amorphous Ga29Ge20Sb29Te22 | ML-r2SCAN with HSE06's shift (remark: a learned potential made the glass; this method failed a lab check) | predicted E_Tauc 0.4 eV
cubic ZnIrNiHf (space group F-43m, #216) | ML-DFT (r2SCAN) | modulus of rigidity 35 GPa